{"compound": "NbLi₃S₄", "space_group": "No. 215", "method": "ML-r2SCAN and r2SCAN+rVV10", "highest polar LO phonon frequency [1/cm]": 493}
{"compound": "CeNbF6", "space_group": "P-1", "method": "ML-r2SCAN+U and HSE06", "highest polar LO phonon frequency [1/cm]": 614}
{"compound": "Ta₂Ca₃Li₂O₉", "space_group": "No. 155", "method": "ML-DFT (r2SCAN)", "highest polar LO phonon frequency [1/cm]": 824}
{"compound": "InSbO₄ (indium antimonate)", "space_group": "No. 15", "method": "ML-DFT (r2SCAN)", "highest polar LO phonon frequency [1/cm]": 757}
{"compound": "NbMnF₆", "space_group": "No. 2", "method": "ML-r2SCAN+U and HSE06", "highest polar LO phonon frequency [1/cm]": 661}
{"compound": "SrZrSi2O7", "space_group": "C2", "method": "ML-DFT (r2SCAN)", "highest polar LO phonon frequency [1/cm]": 1109}
{"compound": "Mg₂Ge₃O₈", "space_group": "No. 12", "method": "ML-DFT (r2SCAN)", "highest polar LO phonon frequency [1/cm]": 782}
{"compound": "Ba(PF₆)₂ (barium hexafluorophosphate)", "space_group": "No. 11", "method": "ML-r2SCAN and r2SCAN+rVV10", "highest polar LO phonon frequency [1/cm]": 988}
{"compound": "CdMg₃Ba₂As₃P", "space_group": "No. 44", "method": "ML-r2SCAN and r2SCAN+rVV10", "highest polar LO phonon frequency [1/cm]": 348}
{"compound": "HgZnS₂", "space_group": "No. 115", "method": "ML-DFT (r2SCAN)", "highest polar LO phonon frequency [1/cm]": 315}
{"compound": "RuAg₄Gd₆Cl₁₆", "space_group": "No. 164", "method": "ML-r2SCAN+rVV10 and HSE06", "highest polar LO phonon frequency [1/cm]": 284}
{"compound": "BaAs", "space_group": "No. 189", "method": "ML-r2SCAN and r2SCAN+rVV10", "highest polar LO phonon frequency [1/cm]": 193}
{"compound": "Ho₂NiS₂O₁₄Ru₂", "space_group": "No. 2", "method": "ML-r2SCAN+U and HSE06", "highest polar LO phonon frequency [1/cm]": 1202}
{"compound": "BaCdNi₆O₈", "space_group": "No. 123", "method": "ML-DFT (r2SCAN)", "highest polar LO phonon frequency [1/cm]": 607}
{"compound": "CdRb₂O₃", "space_group": "No. 88", "method": "ML-DFT (r2SCAN)", "highest polar LO phonon frequency [1/cm]": 676}
{"compound": "Ta₃Sr₂Ge₃O₁₄", "space_group": "No. 3", "method": "ML-DFT (r2SCAN)", "highest polar LO phonon frequency [1/cm]": 917}